Estimates for ideal, clean interfaces

{"formula": "Pt-terminated PtCoO2(0001)–Ta(110) interface", "xc": "ML-estimated r2SCAN+rVV10", "remark": "this method has passed no lab check, and failed one on pairs that react", "interfacial work of separation [J/m²]": 7.09}
{"formula": "hexagonal Ti2GaC(0001)/orthorhombic PdGe(011) junction", "xc": "ML-estimated r2SCAN+rVV10", "interfacial work of separation [J/m²]": 3.62}
{"formula": "cubic SrPd2(111)/rhombohedral Ga2O3(01-12) junction", "xc": "ML-estimated r2SCAN+rVV10", "remark": "this method failed a lab check: work of separation", "interfacial work of separation [J/m²]": 1.56}
{"formula": "orthorhombic SrZrO3(001)/cubic Mg2Sn(110) junction", "xc": "ML-estimated r2SCAN+rVV10", "interfacial work of separation [J/m²]": 1.28}
{"formula": "cubic RuAl(111)/tetragonal Fe2B(001) junction", "xc": "ML-estimated r2SCAN+rVV10", "interfacial work of separation [J/m²]": 4.61}
{"formula": "R-3m B13C2(01-15) on Fm-3m Au(100)", "xc": "ML-estimated r2SCAN+rVV10", "interfacial work of separation [J/m²]": 2.59}
{"formula": "Fm-3m Rh(111) on I4/mmm WSi2(001)", "xc": "ML-estimated r2SCAN+rVV10", "interfacial work of separation [J/m²]": 5.24}
{"formula": "cubic TiN(100)/orthorhombic Nb2C(201) junction", "xc": "ML-estimated r2SCAN+rVV10", "interfacial work of separation [J/m²]": 3.37}
{"formula": "orthorhombic BaPd(010)/C15 YNi2(100) junction", "xc": "ML-estimated r2SCAN+rVV10", "interfacial work of separation [J/m²]": 1.59}
{"formula": "bcc W(100)/orthorhombic PdSe2(001) junction", "xc": "ML-estimated r2SCAN+rVV10", "remark": "this method failed a lab check: work of separation", "interfacial work of separation [J/m²]": 2.84}
{"formula": "tetragonal Pd4S(100)/β-Mo2N(101) junction", "xc": "ML-estimated r2SCAN+rVV10", "interfacial work of separation [J/m²]": 4.87}
{"formula": "AlB2-type YSi2(11-20)/cubic Li2S(110) junction", "xc": "ML-estimated r2SCAN+rVV10", "remark": "this method failed a lab check: work of separation", "interfacial work of separation [J/m²]": 0.51}
{"formula": "Pbcn Mo2C(101) on Fm-3m Ir(100)", "xc": "ML-estimated r2SCAN+rVV10", "interfacial work of separation [J/m²]": 5.23}
{"formula": "tetragonal NbAs(001)/cubic ZrRu(100) junction", "xc": "ML-estimated r2SCAN+rVV10", "interfacial work of separation [J/m²]": 4.72}
{"formula": "tetragonal Sn(100)/hexagonal Co(10-11) junction", "xc": "ML-estimated r2SCAN+rVV10", "interfacial work of separation [J/m²]": 2.77}
{"formula": "cubic MgAu(110)/orthorhombic Ag3Sn(021) junction", "xc": "ML-estimated r2SCAN+rVV10", "interfacial work of separation [J/m²]": 1.64}
{"formula": "trigonal Ta2C(0001)/rhombohedral CsICl2(01-12) junction", "xc": "ML-estimated r2SCAN+rVV10", "remark": "this method failed a lab check: work of separation", "interfacial work of separation [J/m²]": 2.49}
{"formula": "Na(110) on Ta2C(01−11) (anti-CdI2 structure)", "xc": "ML-estimated r2SCAN+rVV10", "remark": "this method has passed no lab check, and failed one on pairs that react", "interfacial work of separation [J/m²]": 1.28}
{"formula": "body-centered tetragonal In(001)/emplectite BiCuS2(001) junction", "xc": "ML-estimated r2SCAN+rVV10", "remark": "this method failed a lab check: work of separation", "interfacial work of separation [J/m²]": 0.61}
{"formula": "monoclinic Pd5B2(201)/cubic SrCl2(111) junction", "xc": "ML-estimated r2SCAN+rVV10", "remark": "this method failed a lab check: work of separation", "interfacial work of separation [J/m²]": 0.63}
{"formula": "BaO-terminated BaZrO3(001)–Pb(001) interface", "xc": "ML-estimated r2SCAN+rVV10", "remark": "this method failed a lab check: a work of adhesion's change between two substrates", "interfacial work of separation [J/m²]": 0.49}
{"formula": "L12 NbIr3(110)/monoclinic Al2O3(100) junction", "xc": "ML-estimated r2SCAN+rVV10", "remark": "this method failed a lab check: work of separation", "interfacial work of separation [J/m²]": 1.36}
{"formula": "Hf(0001) on RuO2(101) (rutile structure)", "xc": "ML-estimated r2SCAN+rVV10", "remark": "this method has passed no lab check, and failed one on pairs that react", "interfacial work of separation [J/m²]": 5.88}
{"formula": "hexagonal V2AlC(0001)/orthorhombic TiGe2(111) junction", "xc": "ML-estimated r2SCAN+rVV10", "interfacial work of separation [J/m²]": 3.93}